ML estimates for known or invented materials.

Compound, Symmetry, Case, Functional, Remark, Ionization potential [eV]
Na2Zn2Te3(010), No. 14, -, ML-r2SCAN meta-GGA, -, 4.94
Si4C3, I213, (110) surface, ML-r2SCAN meta-GGA, -, 4.96
MgZnBe2Te4(110), No. 7, -, ML-r2SCAN+rVV10, -, 5.70
TlNd3O6(110), No. 36, -, ML-r2SCAN meta-GGA, 4f levels left out, 5.30
CuHg3Be3AlTe8, P-4, (102) surface, ML-r2SCAN+rVV10, -, 5.18
PbPF3, R-3, (02-21) surface, ML-r2SCAN+rVV10, -, 5.35
AgAl11O17, Cmcm, (100) surface, ML-r2SCAN meta-GGA, -, 5.86
Cs2Pb5Al2V2O14(100), No. 2, -, ML-r2SCAN+U+rVV10, -, 5.29
Cu2As2O7, Pna21, (010) surface, ML-r2SCAN+U+rVV10, -, 7.91
CaLaCuTe3(130), No. 63, -, ML-r2SCAN+rVV10, -, 4.50
In5GaS7(100), No. 11, -, ML-r2SCAN meta-GGA, -, 5.59
CaMn3Ti4O12(301), No. 204, -, ML-r2SCAN meta-GGA, -, 4.81